Estimates for ideal, clean interfaces

At the ML-r²SCAN+rVV10 level, tetragonal CuAu(001) on top of monoclinic ditellurium pentoxide (001) (remark: this method failed a lab check: work of separation) shows a work of separation (WoS) of 1.33 J m⁻².

At the ML-r²SCAN+rVV10 level, tetragonal SrTiN2(001) on top of rock-salt cadmium oxide (100) shows a work of separation (WoS) of 1.09 J m⁻².